# Estimates from a network trained on simulations for known or invented materials (not first-principles results)

Calculations on the Yb(Zr) defect in Zr5Ge3O16 [C2, #5] with ML-r2SCAN with HSE06 band edges (remark: further charges may be stable) yield a transition level above valence band (0/-1) of 1.7 eV.
Calculations on the F(O) defect in CaCdTi2O6 [Pm, #6] with ML-r2SCAN with HSE06 band edges (remark: further charges may be stable) yield a transition level above valence band (0/-1) of 3.9 eV.
With ML-r2SCAN+rVV10 with HSE06 band edges, we obtain for Mg on In's site in AgInSe2 [I-42d] (remark: further charges may be stable) a transition level above valence band (0/-1) of 0.0 eV.
With ML-DD-RSH-CAM, we obtain for the Fe(In) defect in InGa2Sb3 [Cc, #9] (remark: further charges may be stable) a transition level above valence band (0/-1) of 0.1 eV.
Calculations on the Va(O) defect in Ca2Pd3O8 [R-3m, #166] with ML-DD-RSH-CAM (remark: further charges may be stable) yield a transition level above valence band (0/-1) of 2.2 eV.
Calculations on the Be(B) defect in Sr3B2S6 [C2/c, #15] with ML-r2SCAN with HSE06 band edges (remark: further charges may be stable) yield a transition level above valence band (0/-1) of 0.8 eV.
With ML-r2SCAN with HSE06 band edges, we obtain for the Zn(Ga) defect in Sr3Ga3SbSi2O14 [P321, #150] (remark: further charges may be stable) a transition level above valence band (0/-1) of 1.8 eV.
Calculations on the Li(Sr) defect in ordered Sr0.75Ca0.25O [Cmmm, #65] with ML-r2SCAN with HSE06 band edges (remark: further charges may be stable) yield a transition level above valence band (0/-1) of 0.8 eV.
Calculations on the Ca(i) defect in CaB2TeO6 [P-31c, #163] with ML-HSE06 (remark: further charges may be stable) yield a transition level above valence band (0/-1) of 3.1 eV.
Calculations on I on O's site in SCl2O6 [C2/c] with ML-r2SCAN+rVV10 with HSE06 band edges (remark: further charges may be stable) yield a transition level above valence band (0/-1) of 3.4 eV.
Calculations on the C(As) defect in BaBe2As2 [I4/mmm, #139] with ML-HSE06 (remark: further charges may be stable) yield a transition level above valence band (0/-1) of 0.0 eV.
Calculations on F vacancy in CaPtF6 [R-3] with ML-r2SCAN with HSE06 band edges (remark: further charges may be stable) yield a transition level above valence band (0/-1) of 3.8 eV.
With ML-HSE06, we obtain for the N(O) defect in perovskite yttrium scandate (remark: further charges may be stable) a transition level above valence band (0/-1) of 2.1 eV.
Calculations on the Nb(Si) defect in silicon oxide phosphate [R-3, #148] with ML-r2SCAN with HSE06 band edges (remark: further charges may be stable) yield a transition level above valence band (0/-1) of 5.6 eV.
Calculations on N on O's site in CaAu2O4 [I41/a] with ML-HSE06 (remark: further charges may be stable) yield a transition level above valence band (0/-1) of 2.6 eV.
Calculations on the Cl(O) defect in V2(SeO3)2(SeO4) [P21/c, #14] with ML-r2SCAN with HSE06 band edges (remark: further charges may be stable) yield a transition level above valence band (0/-1) of 2.7 eV.
With ML-HSE06, we obtain for the Sn(Bi) defect in BiP3S6 [Cm, #8] (remark: further charges may be stable) a transition level above valence band (0/-1) of 0.5 eV.
Calculations on the Va(Ag) defect in AgAl3As2Se2 [P-4m2, #115] with ML-DD-RSH-CAM (remark: further charges may be stable) yield a transition level above valence band (0/-1) of 0.2 eV.
Calculations on the F(O) defect in Na2NiO2 [I4/mmm, #139] with ML-HSE06 (remark: further charges may be stable) yield a transition level above valence band (0/-1) of 3.1 eV.
With ML-HSE06, we obtain for the Al(Si) defect in ordered Ge0.5Si0.5 [F-43m, #216] (remark: further charges may be stable) a transition level above valence band (0/-1) of 0.0 eV.
With ML-r2SCAN+rVV10 with HSE06 band edges, we obtain for the Ni(Zn) defect in Mg2CdZn2Te5 [I-4m2, #119] (remark: further charges may be stable) a transition level above valence band (0/-1) of 1.4 eV.
With ML-r2SCAN+rVV10 with HSE06 band edges, we obtain for the Va(Ge) defect in Ga4Ge5Bi6Se20 [R-3, #148] (remark: further charges may be stable) a transition level above valence band (0/-1) of 0.4 eV.
With ML-r2SCAN with HSE06 band edges, we obtain for the Se(F) defect in B3S3F3 [P63/m, #176] (remark: further charges may be stable) a transition level above valence band (0/-1) of 2.8 eV.
Calculations on the Si(As) defect in ordered InAs0.75P0.25 [Pmm2, #25] with ML-HSE06 (remark: further charges may be stable) yield a transition level above valence band (0/-1) of 0.0 eV.
With ML-r2SCAN with HSE06 band edges, we obtain for the Al(Ti) defect in Ca2Ti3O8 [C2/m, #12] (remark: further charges may be stable) a transition level above valence band (0/-1) of 1.1 eV.
With ML-DD-RSH-CAM, we obtain for O vacancy in SnAs2O6 [Pmna] (remark: further charges may be stable) a transition level above valence band (0/-1) of 4.1 eV.
With ML-DD-RSH-CAM, we obtain for the Sn(As) defect in skutterudite iridium triarsenide (remark: further charges may be stable) a transition level above valence band (0/-1) of 0.0 eV.
Calculations on the Cu(Mg) defect in ordered Mg0.5Zn0.5Se [Pmn21, #31] with ML-HSE06 (remark: further charges may be stable) yield a transition level above valence band (0/-1) of 1.0 eV.
With ML-r2SCAN with HSE06 band edges, we obtain for the Te(O) defect in Bi6SO12 [R-3, #148] (remark: further charges may be stable) a transition level above valence band (0/-1) of 2.4 eV.
With ML-HSE06, we obtain for the F(O) defect in Pb2(BO3)Br [P321, #150] (remark: further charges may be stable) a transition level above valence band (0/-1) of 3.6 eV.
With ML-HSE06, we obtain for the C(O) defect in Ba3P6O6N8 [P-3, #147] (remark: further charges may be stable) a transition level above valence band (0/-1) of 2.7 eV.
Calculations on interstitial Tl in TlNdS2 [R-3m] with ML-HSE06 (remark: further charges may be stable; 4f levels left out) yield a transition level above valence band (0/-1) of 1.5 eV.